Li2ZnSiTe2Se2 in Pc | ML-r2SCAN+rVV10 | formation energy per atom -0.79 eV/atom